Surrogate-model predictions

Fd-3m HfMo₂(100) on an I4/mcm Ir₃Si(001) substrate
functional: ML-estimated r2SCAN+rVV10
ideal work of separation (W_sep): 6.04 J m-2

Bi(0001)/Al-ended Ti₂AlC(0001)
functional: ML-estimated r2SCAN+rVV10
remark: this method has passed no lab check, and failed one on pairs that react
separation work: 0.75 J m-2

Im-3m Ta(110) on P42/mnm FeF2(101)
functional: ML-estimated r2SCAN+rVV10
remark: this method failed a lab check: work of separation
ideal work of separation (W_sep): 2.18 J m-2

Fd-3m MgAl₂O₄(100) on an I4mm Pb₂ZrTiO₆(110) [perovskite (100)] substrate
functional: ML-estimated r2SCAN+rVV10
ideal work of separation (W_sep): 2.1 J m-2

C2/m MgV₂O₆(001) on a P6₃/mmc MoTe₂(0001) substrate
functional: ML-estimated r2SCAN+rVV10
ideal work of separation (W_sep): 0.26 J m-2

R-3m PdCoO₂(01-15) on a P4/mmm FeNi(101) substrate
functional: ML-estimated r2SCAN+rVV10
ideal work of separation (W_sep): 3.01 J m-2

Fm-3m YSe(100) on P-4m2 InGaP2(112) [zincblende (110)]
functional: ML-estimated r2SCAN+rVV10
remark: this method failed a lab check: work of separation
ideal work of separation (W_sep): 1.19 J m-2

Fm-3m Al(100) on an I4₁md TaAs(101) substrate
functional: ML-estimated r2SCAN+rVV10
ideal work of separation (W_sep): 2.46 J m-2

P6₃/mmc Ti(0001) on a P4/mbm Hf₃Si₂(100) substrate
functional: ML-estimated r2SCAN+rVV10
ideal work of separation (W_sep): 4.21 J m-2

P6₃/mmc Ti(10-10) on an I4/mmm WSi₂(101) substrate
functional: ML-estimated r2SCAN+rVV10
ideal work of separation (W_sep): 4.46 J m-2

Im-3m Ta(110) on a R-3m CsICl₂(01-12) substrate
functional: ML-estimated r2SCAN+rVV10
remark: this method failed a lab check: work of separation
ideal work of separation (W_sep): 2.56 J m-2

Pnma CoB(001) on an Im-3m W(111) substrate
functional: ML-estimated r2SCAN+rVV10
ideal work of separation (W_sep): 4.57 J m-2

Im-3m W(111) on an I4/mmm La₂BiO₂(101) substrate
functional: ML-estimated r2SCAN+rVV10
ideal work of separation (W_sep): 2.52 J m-2

P4/mmm NbIr(110) on a R-3 Pd₂₀Te₇(11-20) substrate
functional: ML-estimated r2SCAN+rVV10
ideal work of separation (W_sep): 3.72 J m-2

Cmcm CaAg(010) on a P4/mcc NbTe₄(111) substrate
functional: ML-estimated r2SCAN+rVV10
ideal work of separation (W_sep): 1.64 J m-2

P21/c LaTaO4(100) on P31c Si3N4(10-10)
functional: ML-estimated r2SCAN+rVV10
ideal work of separation (W_sep): 2.27 J m-2